Neither calculated nor measured, every value below is a machine-learned model's estimate of what the named method would find. Some random noise has been added.

Within the estimated HSE06 approximation, the pair binding energy (neutral defects, > 0 is attractive) for the Ni_Zn–Ni_i complex in ZnTe (zinc telluride) (F-43m, No. 216) takes the value about 0.8 eV.
Result for Co on Ce's site next to interstitial Fe in ceria (CeO2) (Fm-3m), estimated HSE06 level, binding energy of the complex for neutral defects (positive if bound): about 3.49 eV.
[estimated HSE06] The binding energy for neutral pair from neutral constituents (isolated defects minus complex) for the (Sc_Ti + Au_Ti) complex in antiferrodistortive SrTiO3 is 0.51 eV.
Turning to Ni on Ga's site next to interstitial Ti in β-Ga2O3 (C2/m), the estimated HSE06 binding energy Eb (positive means attraction) for neutral defects amounts to 2.92 eV.
For reference, the estimated HSE06 pair binding energy (neutral pair from neutral constituents, positive = bound) for the In–Cr complex (In_La–Cr_i) in A-La2O3 is about 2.2 eV.
[estimated HSE06] The binding energy (positive if they attract) (between neutral defects) for interstitial Ru next to interstitial Zr in ceria (CeO2) (Fm-3m) is 0.31 eV.
